- trigonal As4GeO12SeZn (P312, #149): ML-r²SCAN static relative permittivity 12
- tetragonal CuGaIn4Se4Sn2 (I-42d, #122), (103) surface, from the bulk band edges: ML-HSE06 ionisation energy 4.8 eV
- tetragonal copper aluminum selenide (I-42d, #122), (110) surface: ML-r²SCAN Ead of H using r²SCAN 0.7 eV
- Y3Ti6Zn2Sn (R-3m), (11-20) surface: ML-r²SCAN Ead of N using r²SCAN -3.4 eV
- Y2Au/H-terminated diamond(110) stack: ML-r2SCAN with HSE06 band edges (remark: this method failed a lab check) electron Schottky barrier 4.0 eV
- Mo(110) on a CaSnO3(001) (orthorhombic perovskite structure) substrate: ML-r2SCAN+rVV10 with HSE06 band edges electron Schottky barrier 0.2 eV
- triclinic C2H8CdN4O8Nb2S2 (P-1, #2): ML-r2SCAN+rVV10 me* 7 m_e
- amorphous S-Ge-As (26 at.% Ge and 24 at.% As, balance S): ML-r2SCAN+D3 (remark: a learned potential made the glass) energy of formation (E_form) -0.1 eV atom⁻¹
- orthorhombic CuPTa (Pnma, #62), Vac_Cu^{×} center, Cu-rich: ML-r²SCAN E_f -0.1 eV
- hexagonal CrN3Sr3 (P6_3/m, #176): ML-r²SCAN unscreened plasma frequency ωp from the r²SCAN functional 1.1 eV
- Ge/Si0.53125Ge0.46875 heterojunction on a (110) Si0.75Ge0.25 substrate: ML-HSE06 with spin–orbit coupling (remark: this method failed a lab check) valence-band edge of Ge above that of Si0.53125Ge0.46875 0.6 eV
- GeSb2S6 bilayer: ML-r2SCAN+rVV10 (remark: this method failed a lab check) separation work 0.27 J/m2
- triclinic O7P2RaZn (P-1, #2): ML-r²SCAN r2SCAN-calculated ε_inf 2.8
- monoclinic BeN8Sc4Si2Sr (P2_1, #4): ML-r²SCAN compression modulus 160 GPa
- monoclinic CsKSe4SnU (C2, #5): ML-r2SCAN+rVV10 estimated electronic band gap 0.7 eV
- monoclinic Dy2GeY (P2_1/m, #11), (100) surface: ML-BEEF-vdW, on RPBE's structures energy of adsorption Ead of hydrogen at the BEEF-vdW level -0.9 eV